Properties predicted by machine learning for materials that may not exist:

When TaB2 on ZnSe(110) is calculated with ML-r²SCAN, the interfacial energy is 1.19 J m⁻². When YGa2 on β-Ga2O3(-201) is calculated with ML-r²SCAN, the interfacial energy is -1.40 J m⁻². We ran ML-r²SCAN on Ru2P on CdS(0001) and found that its interfacial energy is 0.91 J m⁻². When NbSn2 on CdZnTe2(110) is calculated with ML-r²SCAN, the interfacial energy is 0.84 J m⁻². When CdSe(0001) with a Mg overlayer is calculated with ML-r²SCAN, the interfacial energy is -1.32 J m⁻². When AlAs(001) with a TaPt3 overlayer is calculated with ML-r²SCAN, the interfacial energy is 0.69 J m⁻². When Ga2AsSb(110) with a NiSb2 overlayer is calculated with ML-r²SCAN, the interfacial energy is 0.68 J m⁻². When ScPd on CdTe(110) is calculated with ML-r²SCAN, the interfacial energy is -0.01 J m⁻².